Co7FeO12 (space group I-42m), vanadium-for-Co substitution by ML-DFT-HSE06 (remark: further charges may be stable) => (+1/0) CTL above the VBM 1.95 eV
S4SnTl4 (space group P2_1/c), vacancy on the S sublattice by ML-DFT-HSE06 (remark: further charges may be stable) => (+1/0) CTL above the VBM 0.86 eV
La2O6SnZn (space group P2_1/c), Rh-for-Zn substitution by ML-r²SCAN with HSE06 band edges (remark: further charges may be stable) => (+1/0) CTL above the VBM 3.09 eV
Zn3BN3 (space group P63/mmc), N on B's site by ML-DD-RSH-CAM (remark: further charges may be stable) => (+1/0) CTL above the VBM 1.07 eV
Cd2S3Zn (space group Imm2), In-for-Cd substitution by ML-r²SCAN+rVV10 with HSE06 band edges (remark: further charges may be stable) => (+1/0) CTL above the VBM 2.34 eV
CaAlSiO4F (space group C2/c), Y on Ca's site by ML-r²SCAN with HSE06 band edges (remark: further charges may be stable) => (+1/0) CTL above the VBM 6.54 eV
CuGeLa3Se7 (space group P6_3), Mg-for-Cu substitution by ML-DFT-HSE06 (remark: further charges may be stable) => (+1/0) CTL above the VBM 2.13 eV
defect chalcopyrite Al2Te4Zn, Ag-for-Zn substitution by ML-r²SCAN+rVV10 with HSE06 band edges (remark: further charges may be stable) => (+1/0) CTL above the VBM 0.10 eV